Estimated by a model fitted to DFT

Within estimated HSE06, the nearest-neighbour pair of the Te_O substitutional defect and a vacancy on the O sublattice in monoclinic ZrO2 (space group P21/c) is found to have a binding energy (positive if they attract) (Te_O(0) + v_O(+2) → Te_O–v_O(+2)) of 1.54 eV. Within surrogate HSE06, a nearest-neighbor pair of an extra, interstitial fluorine atom and a hafnium atom occupying an aluminum site in B3 AlAs is found to have a binding energy with the Fermi level at mid-gap of 0.77 eV. Within ML-estimated HSE06, the Be_Ga-Ni_i complex in zinc-blende GaAs is found to have a pair binding energy at total charge -1 of 0.21 eV. Within ML-HSE06, Ca on W's site next to In on W's site in bulk 2H-WSe2 is found to have a reaction energy gain for Ca_W(-1) + In_W(-1) → Ca_W–In_W(-2) of 0.32 eV.